Q: What does ML-hybrid DFT (HSE06) give for BaHfCuO3 [Cm]?
A: The predicted band gap E$_{g}$ is 0.85 eV.

Task: estimate the ML-hybrid DFT (HSE06) result for C$_{14}$H$_{11}$F$_{6}$N$_{2}$OGe [P-1].
Answer: predicted band gap E$_{g}$ 3.20 eV

Task: estimate the ML-hybrid DFT (HSE06) result for Zn$_{3}$CrS$_{4}$ [P-43m].
Answer: predicted band gap E$_{g}$ 0.44 eV

Task: estimate the ML-hybrid DFT (HSE06) result for Dy$_{4}$In$_{12}$Te$_{3}$S$_{21}$ [I4/m] (remark: 4f levels left out).
Answer: predicted band gap E$_{g}$ 1.91 eV

Q: What does ML-hybrid DFT (HSE06) give for CHF$_{2}$KO$_{4}$S$_{2}$ [P2$_{1}$/c]?
A: The predicted band gap E$_{g}$ is 6.88 eV.

Q: What does ML-hybrid DFT (HSE06) give for BiMnVO$_{6}$ [C2]?
A: The predicted band gap E$_{g}$ is 2.17 eV.

Task: estimate the ML-hybrid DFT (HSE06) result for Re$_{6}$Ge$_{3}$B$_{8}$S$_{18}$O [P-31m].
Answer: predicted band gap E$_{g}$ 1.86 eV

Task: estimate the ML-DD-r2SCANH with spin-orbit coupling result for Sr3V3Ga2Bi3O18 [P3121].
Answer: predicted band gap E$_{g}$ 5.00 eV

Task: estimate the ML-hybrid DFT (HSE06) result for MgTi$_{4}$Se$_{8}$ [R-3m].
Answer: predicted band gap E$_{g}$ 0.00 eV

Q: What does ML-GW (G0W0@r2SCAN) give for GdInW$_{2}$O$_{8}$ [P-1]?
A: The predicted band gap E$_{g}$ is 3.41 eV.

Q: What does ML-hybrid DFT (HSE06) give for KBa(NH$_{2}$)$_{2}$Cl [C2/c]?
A: The predicted band gap E$_{g}$ is 4.49 eV.

Q: What does ML-hybrid DFT (HSE06) give for Sr$_{2}$Te$_{2}$O [Cmc2$_{1}$]?
A: The predicted band gap E$_{g}$ is 1.15 eV.

Task: estimate the ML-hybrid DFT (HSE06) result for KY$_{5}$GeBi$_{2}$S$_{13}$ [P2$_{1}$/m].
Answer: predicted band gap E$_{g}$ 2.42 eV

Q: What does ML-hybrid DFT (HSE06) give for Ta$_{2}$Nb$_{2}$TlMo$_{2}$H$_{2}$N$_{5}$ [P4/nmm]?
A: The predicted band gap E$_{g}$ is 0.00 eV.

Task: estimate the ML-HSEsol result for SrPdO$_{3}$ [C222$_{1}$].
Answer: predicted band gap E$_{g}$ 2.52 eV

Task: estimate the ML-evGW0 result for Bi2ZrO5 [Pnma].
Answer: predicted band gap E$_{g}$ 2.86 eV

Q: What does ML-HSEsol give for Be8Hg8Zn16TeSe31 [Cm]?
A: The predicted band gap E$_{g}$ is 1.88 eV.

Q: What does ML-hybrid DFT (HSE06) give for Bi$_{12}$TiO$_{20}$ [I23]?
A: The predicted band gap E$_{g}$ is 3.49 eV.

Task: estimate the ML-hybrid DFT (HSE06) result for Zn$_{3}$Al$_{2}$Sn$_{3}$As$_{8}$ [I-43m].
Answer: predicted band gap E$_{g}$ 1.07 eV

Q: What does ML-hybrid DFT (HSE06) give for Cs$_{2}$ReCl$_{5}$F [I4mm]?
A: The predicted band gap E$_{g}$ is 3.14 eV.

Q: What does ML-hybrid DFT (HSE06) give for C$_{6}$H$_{16}$Br$_{2}$Sb$_{2}$Pt [Cc]?
A: The predicted band gap E$_{g}$ is 3.29 eV.

Task: estimate the ML-hybrid DFT (HSE06) result for Sc$_{3}$Mg$_{2}$TiS$_{8}$ [R-3m].
Answer: predicted band gap E$_{g}$ 1.83 eV

Q: What does ML-DD-r2SCANH with spin-orbit coupling give for BaCaLa4O8 [Pmc21]?
A: The predicted band gap E$_{g}$ is 5.47 eV.

Q: What does ML-hybrid DFT (HSE06) give for PdSc$_{6}$S$_{4}$ [Cmcm]?
A: The predicted band gap E$_{g}$ is 0.00 eV.